Surrogate-model predictions

Formula; Symmetry; System; Theory; Binding energy of the pair in charge state -2 [eV]
HfO2; Pca21; one Sc atom in place of a host Hf atom directly beside a single Cu interstitial; estimated HSE06; 0.15